{"compound": "monoclinic Sr₂GeSbP", "space_group": "P2₁/m, monoclinic", "method": "ML-r2SCAN+rVV10", "modulus of elasticity in shear [GPa]": 16.6}
{"compound": "non-crystalline Al₁₈.₇Zr₁₂.₁La₈.₂O₅₃.₆N₇.₃", "method": "ML-r2SCAN+rVV10", "remark": "a learned potential made the glass", "formation energy per atom (E_form) [eV atom⁻¹]": -3.22}
{"compound": "IrGe on SiGe(001)", "method": "ML-r2SCAN with HSE06 band edges", "remark": "this method failed a lab check", "Ec − EF at the interface [eV]": 0.83}
{"compound": "film of Sc₃RuC₄ on GaAs(110)", "method": "ML-r2SCAN with HSE06 band edges", "remark": "this method failed a lab check", "Ec − EF at the interface [eV]": 0.43}
{"compound": "orthorhombic Hf₅Si₂N₈", "space_group": "Cmmm, orthorhombic", "method": "ML-r2SCAN", "bulk modulus B [GPa]": 240}
{"compound": "monolayer MoS2 on Ru(10-11)", "method": "ML-r2SCAN+rVV10 with HSE06 band edges", "remark": "this method failed a lab check", "Ec − EF at the interface [eV]": 0.84}
{"compound": "Tl2PdCl6", "space_group": "Fm-3m", "system": "(331) surface, from the bulk band edges", "method": "ML-HSE06", "IP [eV]": 7.90}
{"compound": "monoclinic caesium zinc phosphate (CsZnPO₄)", "space_group": "P2₁/c, monoclinic", "method": "ML-HSE06", "optical dielectric constant": 2.47}
{"compound": "orthorhombic Ra₃GeO", "space_group": "Pnma, orthorhombic", "system": "diffusion of interstitial radium, ion charge: 2, path: the easiest", "method": "ML-r2SCAN+rVV10 on a learned potential's paths", "Em [eV]": 0.08}
{"compound": "LaSe3", "space_group": "P-421m", "system": "neutral Se vacancy, Se-rich", "method": "ML-r2SCAN+rVV10", "ΔEf [eV]": 0.71}
{"compound": "tetragonal ZnTl₂SiS₄", "space_group": "I4̄, tetragonal", "method": "ML-r2SCAN+rVV10", "electron band mass [m0]": 0.55}
{"compound": "hexagonal barium titanium borate (BaTi(BO₃)₂)", "space_group": "P6₃/m, hexagonal", "method": "ML-r2SCAN and r2SCAN+rVV10", "ε(0)": 16.2}
{"compound": "(100)-oriented cubic CrHf₇S₈ surface", "space_group": "Fm3̄m, cubic", "method": "an ML model of the study of adsorption in HSE06+D4 (starting from r2SCAN+rVV10's structures)", "HSE06-D4 Ead of S [eV]": -2.03}
{"compound": "γ-Sr₂GeSe₄(100) on orthorhombic AlGaN₂(100) [wurtzite (11-20)]", "method": "ML-r2SCAN+rVV10 with HSE06 band edges", "valence-band edge of Sr₂GeSe₄ above that of AlGaN₂ [eV]": 0.22}
{"compound": "non-crystalline GeTeSe (atomic ratio Ge:Te:Se = 23:28:49)", "method": "ML-r2SCAN+rVV10", "remark": "a learned potential made the glass", "mass density (ρ) [g/cm^3]": 4.63}
{"compound": "NbS₂ contact to ML h-BN", "method": "ML-r2SCAN+rVV10 with HSE06 band edges", "remark": "this method failed a lab check", "Ec − EF at the interface [eV]": 3.93}